# ML estimates for materials that may not exist (not first-principles results)

ML-DFT (r2SCAN) run on Ag₂Po₅In₄ (P2/m, no. 10) finished: absorption cross section per unit volume of a small sphere in water from 400 to 700 nm = 11 μm²/μm³
ML-r2SCAN+U run on BaLa2Ti3O9 (I4/mmm) finished: absorption cross section per unit volume of a small sphere in water from 400 to 700 nm = 3.0 μm²/μm³
ML-DFT (r2SCAN) run on Ti₃Co₂Cu (P4/mmm, no. 123) finished: absorption cross section per unit volume of a small sphere in water from 400 to 700 nm = 11 μm²/μm³
ML-DFT (r2SCAN) run on Zn₈In₁₆Sn₁₃ (Cmcm, no. 63) finished: absorption cross section per unit volume of a small sphere in water from 400 to 700 nm = 5.2 μm²/μm³
ML-r2SCAN+rVV10 run on Ba₄GeSb₄ (P4₂/nmc, no. 137) finished: absorption cross section per unit volume of a small sphere in water from 400 to 700 nm = 11 μm²/μm³
ML-DFT (r2SCAN) run on SrPtIn (Pnma, no. 62) finished: absorption cross section per unit volume of a small sphere in water from 400 to 700 nm = 21 μm²/μm³
ML-DFT (r2SCAN) run on Au₄Zn₃Al (I4/mmm, no. 139) finished: absorption cross section per unit volume of a small sphere in water from 400 to 700 nm = 11 μm²/μm³
ML-DFT (r2SCAN) run on ordered Ti₀.₅Hf₀.₅Mn (P4/mmm, no. 123) finished: absorption cross section per unit volume of a small sphere in water from 400 to 700 nm = 17 μm²/μm³
ML-DFT (r2SCAN) run on La₂MgRh₈ (I4mm, no. 107) finished: absorption cross section per unit volume of a small sphere in water from 400 to 700 nm = 13 μm²/μm³
ML-DFT (r2SCAN) run on Mg₂Pt₃Si₂ (Pbam, no. 55) finished: absorption cross section per unit volume of a small sphere in water from 400 to 700 nm = 16 μm²/μm³
ML-DFT (r2SCAN) run on ScCuAl (Pnma, no. 62) finished: absorption cross section per unit volume of a small sphere in water from 400 to 700 nm = 21 μm²/μm³
ML-DFT (r2SCAN) run on Sr₄ZnGa₇Sn₄PdPt₃ (P4/mmm, no. 123) finished: absorption cross section per unit volume of a small sphere in water from 400 to 700 nm = 18 μm²/μm³
ML-DFT (r2SCAN) run on BaLaTe₄ (Pmma, no. 51) finished: absorption cross section per unit volume of a small sphere in water from 400 to 700 nm = 17 μm²/μm³
ML-r2SCAN+rVV10 run on TlAgHg2S4 (P-4m2) finished: absorption cross section per unit volume of a small sphere in water from 400 to 700 nm = 8.9 μm²/μm³
ML-DFT (r2SCAN) run on NbPd₂Pt (Pmn2₁, no. 31) finished: absorption cross section per unit volume of a small sphere in water from 400 to 700 nm = 7.8 μm²/μm³
ML-DFT (r2SCAN) run on Y₆In₂Ga (Fmmm, no. 69) finished: absorption cross section per unit volume of a small sphere in water from 400 to 700 nm = 19 μm²/μm³
ML-r2SCAN+rVV10 run on LaBi₄As₃Se₃ (R3m, no. 160) finished: absorption cross section per unit volume of a small sphere in water from 400 to 700 nm = 8.0 μm²/μm³
ML-DFT (r2SCAN) run on MgGa₃Zr₂N₆ (C2/m, no. 12) finished: absorption cross section per unit volume of a small sphere in water from 400 to 700 nm = 4.2 μm²/μm³
ML-DFT (r2SCAN) run on EuAlSn (P6̄m2, no. 187) finished: absorption cross section per unit volume of a small sphere in water from 400 to 700 nm = 11 μm²/μm³
ML-DFT (r2SCAN) run on Co₅Pd₂SiY₂ (P4/mbm, no. 127) finished: absorption cross section per unit volume of a small sphere in water from 400 to 700 nm = 15 μm²/μm³
ML-DFT (r2SCAN) run on La4RuSi3 (Pmmm) finished: absorption cross section per unit volume of a small sphere in water from 400 to 700 nm = 14 μm²/μm³
ML-DFT (r2SCAN) run on Co8Pt (I4/mmm) finished: absorption cross section per unit volume of a small sphere in water from 400 to 700 nm = 13 μm²/μm³
ML-DFT (r2SCAN) run on Ti₃Cu₉Ge₂B₄Pt₅ (Fmmm, no. 69) finished: absorption cross section per unit volume of a small sphere in water from 400 to 700 nm = 14 μm²/μm³
ML-DFT (r2SCAN) run on ScSnPt2Cu2Co2 (P-4m2) finished: absorption cross section per unit volume of a small sphere in water from 400 to 700 nm = 15 μm²/μm³